Estimates, from a fitted model

For each compound: ML-estimated forbidden gap [eV]; ML-estimated average volume per atom [Å³ per atom]; ML-estimated melting point [K]; ML-estimated Young's modulus [GPa]
NaYb0.8Sb0.2Te2: 0.93 30.7 1232 40
Cd2GeS4: 2.67 23.4 1253 49
Ag4Gd4Cs2S9: 2.34 24.7 1439 62
Hg3S2FCl: 2.63 22.5 758 34
CsInSnSe4: 2.14 34.4 1016 24
ErOBr [P4/nmm, no. 129]: 5.59 19.92 1677 68
Dy2Se3: 1.82 25.4 1923 80
GdKO2: 5.28 16.69 2126 120
MgLi2O2 [Cmc2_1, no. 36]: 7.09 9.02 1752 180
Sr3Cu2(BrO2)2: 1.47 17.33 1443 100
Cs0.5Rb1.5KScCl6 [R-3m]: 5.22 31.4 965 24
B4I3ClO4: 4.57 23.3 604 20
ZnLi2SiSe4: 3.08 22.5 1119 46
BaHf0.75Ti0.25SiO5: 3.87 14.07 1911 150
SrFe0.9Mg0.1SeO: 1.52 20.1 1612 77
Bi0.66As1.34O3: 3.16 15.48 831 53
In2O5: 2.91 12.23 1376 140
Al1.99Cu0.01Se2.99: 3.05 24.7 1444 55
AgBaLaSSe2: 2.31 27.1 1528 68
HfLi2SeO6: 4.28 10.50 1415 190
ZnInRbSe3: 2.37 29.6 1120 34
Rb2Na2GeS4 [P42/mcm]: 3.28 27.4 1001 24
BiV2PrS8: 1.01 22.3 1247 52
MnAg2GeTe4 [I222]: 0.72 29.9 878 34
YKSe2: 3.27 28.6 1719 62
NaPSe4: 2.17 27.0 657 21
SnHgBaSe4: 2.21 31.1 1106 38
Cr2Eu3O6: 1.32 13.04 2009 180
CuRb2SiO4 [R-3, no. 148]: 2.72 16.77 1329 59
HoNb0.98Ru0.02O4: 4.62 12.22 2077 170
Dy0.8Y1.2Se3: 1.63 25.5 1792 76
Sn0.05Ge0.95Se: 1.12 23.5 821 43